Machine-learning estimates, not calculations

nickel monoaluminide (110)/antimony trioxide (100) (valentinite type) by ML-predicted r²SCAN+rVV10 (remark: this method failed a lab check: a work of adhesion's change between two substrates) → work of separation 0.39 J m⁻²
zirconium oxysulfide (100) [P2$_{1}$3]/SiGe(110) [F$\bar{4}$3m] by ML-predicted r²SCAN+rVV10 → work of separation 1.67 J m⁻²
tantalum dioxide (110) [P4$_{2}$/mnm]/cobalt(100) [Fm$\bar{3}$m] by ML-predicted r²SCAN+rVV10 → work of separation 1.98 J m⁻²
CoPt(001) [P4/mmm]/V$_{3}$Sn(100) [Pm$\bar{3}$n] by ML-predicted r²SCAN+rVV10 → work of separation 4.59 J m⁻²
Nb$_{2}$Se$_{3}$(10$\bar{1}$) [P2$_{1}$/m]/Pd$_{7}$Se$_{4}$(100) [P2$_{1}$2$_{1}$2] by ML-predicted r²SCAN+rVV10 → work of separation 1.15 J m⁻²
palladium monotelluride (0001) [P6$_{3}$/mmc]/neodymium(0001) [P6$_{3}$/mmc] by ML-predicted r²SCAN+rVV10 → work of separation 2.89 J m⁻²
I4/mmm In(110) on P2/c ScNbO4(010) by ML-predicted r²SCAN+rVV10 (remark: this method failed a lab check: work of separation) → work of separation 0.43 J m⁻²
TiRu(100) [Pm$\bar{3}$m]/pentatitanium trisilicide (0001) [P6$_{3}$/mcm] by ML-predicted r²SCAN+rVV10 → work of separation 4.42 J m⁻²
RuAl(110) on B-ended ReB2(0001) (rhenium diboride structure) by ML-predicted r²SCAN+rVV10 (remark: this method has passed no lab check, and failed one on pairs that react) → work of separation 3.74 J m⁻²
dimolybdenum nitride (001) [I4$_{1}$/amd]/NbPd$_{3}$(001) [I4/mmm] by ML-predicted r²SCAN+rVV10 → work of separation 4.34 J m⁻²
dysprosium dihydride (111) [Fm$\bar{3}$m]/Fe$_{3}$Al$_{2}$Si$_{4}$(010) [Cmcm] by ML-predicted r²SCAN+rVV10 → work of separation 2.11 J m⁻²
PrPt$_{2}$(110) [Fd$\bar{3}$m]/gadolinium scandate (100) [Pnma] by ML-predicted r²SCAN+rVV10 (remark: this method failed a lab check: work of separation) → work of separation 1.98 J m⁻²
Ga(010) on Mo2C(111) (ζ-Fe2N structure) by ML-predicted r²SCAN+rVV10 (remark: this method has passed no lab check, and failed one on pairs that react) → work of separation 3.05 J m⁻²
magnesium(10$\bar{1}$1) [P6$_{3}$/mmc]/lanthanum oxyorthosilicate (10$\bar{1}$) [P2$_{1}$/c] by ML-predicted r²SCAN+rVV10 (remark: this method failed a lab check: work of separation) → work of separation 0.93 J m⁻²
P-6m2 NbN(10-10) on C2/c SnNb2O6(100) by ML-predicted r²SCAN+rVV10 (remark: this method failed a lab check: work of separation) → work of separation 0.37 J m⁻²
zirconium tritelluride (001) [P2$_{1}$/m]/niobium diarsenide (20$\bar{1}$) [C2/m] by ML-predicted r²SCAN+rVV10 → work of separation 0.52 J m⁻²